Estimates, from a fitted model

For each compound: ML-estimated volume per atom V₀ [Å³]; ML-estimated shear modulus [GPa]
BaFe2AsF3: 16.6 29.7
AgSnAs: 23 20.5
PtAg2P2 (platinum silver phosphide) [I4/mmm, No. 139]: 16.9 30.8
Hf3H8SCl2O: 13.2 23.8
NdCoNiB7O14: 8.9 92
K4Mo2Cl10O: 26 9.1
Ba2PtCl2O2: 21 28.3
Cu2Co2Si2O9: 10.4 61